| formula | symmetry | system | method | impurity solution energy relative to its pure element [eV] |
|---|---|---|---|---|
| iridium (Ir) | Fm3̄m | dilute Ag impurity | ML-DFT-r2SCAN | 1.61 |